# Output of a DFT surrogate for known or invented materials (not calculations)

## Pt (platinum), Sc as a dilute alloying solute
ML-DFT-r2SCAN results
heat of solution from its element: -4.4 eV

## SnMg6O8 (space group Fm-3m, #225)
ML-DFT-r2SCAN results
static permittivity: 9